Machine-learned estimates follow: all values approximate what the named method would give, and none is a calculation or measurement. Some random noise has been added.

The impurity-modified work of separation for the Ag(001)-on-SnO2(110) (rutile structure) interface carrying a sheet density of 4.7e14 H atoms per cm² (remark: this method failed a lab check: a work of adhesion's change between two substrates), according to ML-predicted r2SCAN+rVV10, is about 0.7 J/m2.
The value we adopt for the ML-predicted r2SCAN relaxed film-substrate work of separation of Ba(110) deposited over 0.50 ML of S on bixbyite-type Sc2O3(110) (remark: not checked against measurements) is about 0.9 J/m2.
The ML-predicted r2SCAN+rVV10 value of the work of separation (relaxed, with the impurity staying on whichever surface gives the lower energy) for the interface between In(101) and MoB2(10-14) (rhombohedral MoB2 structure) containing Ti at an areal density of 11.8 nm^-2 (remark: this method has passed no lab check, and failed one on pairs that react) is 3.0 J/m².
Using ML-predicted r2SCAN, we find that the work of separation for Ag(111) on B-ended CuAl2-type W2B(001) with a sheet density of 4.3e14 N atoms per cm² where the two meet (remark: not checked against measurements) is 1.10 J/m2.
In the ML-predicted r2SCAN+rVV10 description of the Sn(100)/lithium niobate-type LiNbO3(11-20) boundary decorated with 5.7e14 Cl atoms per square centimetre (remark: this method failed a lab check: a work of adhesion's change between two substrates), the work of adhesion (energy per area to part the interface into relaxed surfaces, leaving the impurity where the energy is lower) is 0.78 J/m².
